Estimates, from a fitted model

Columns: ML-estimated volume modulus [GPa]; ML-estimated enthalpy of formation [eV/atom]; ML-estimated atomic volume Ω [Å³/atom]
La0.288Ho0.672FeO3, 179 -2.83 11.6
P6_3/mmc V2BS, 195 -0.88 11.5
Sb3Os, 110 -0.19 24
C1.481Ca1.52Fe0.01Mg0.987Mn0.002O6, 95 -2.61 11.4
Im-3 Na(PdSb3)4, 75 -0.31 25
Na0.968Ca0.03Al0.97Mg0.032Si2O6, 136 -3.16 10.1
Sc3S4, 81 -2.20 19.7
Y2Si, 69 -0.72 25
Ba3MoNb0.9Sb0.1O8.5, 68 -2.93 15.4
TaB2Pd, 280 -0.60 10.6
Gd1.3Y0.7O3, 136 -3.84 15.5
La2BrN3O, 62 -1.88 18.1
In2SnTe4, 25.8 -0.36 33
FeSbTe4, 34.4 -0.15 28
Fe0.4Co0.6, 180 -0.10 11.6
Rb3Eu4YP2Br8, 21.4 -2.02 35
Pt3N, 240 0.24 13.6
RuN2 (ruthenium dinitride), 339 0.26 8.6
NaBiB2Sb2O8, 52 -1.94 13.5
Gd4PtSe2F12, 78 -3.41 15.4
BaSrI4, 20.1 -2.00 43
Mn2.43Co0.0705Fe0.3995Ca0.12Al1.98Si3O12, 178 -2.93 9.8
MgCr2Se4, 74 -0.93 22
Cs3Rb2TeBr9, 11.7 -1.48 40
CoN2 (cobalt pernitride), 230 0.24 8.2
Tl0.8Sn0.2, 34.6 -0.02 28
Tb2Ti1.8Zr0.2O7, 196 -3.66 12.0
Al0.53Ga0.47PO4, 33.1 -2.75 13.1
VGa, 145 -0.30 14.3
Ti4H4C3Se2N5, 38.9 -0.78 12.7
Al2Co2P4O11, 77 -2.41 12.0
LiAg3Au0.15Rh1.85O6, 107 -0.76 12.4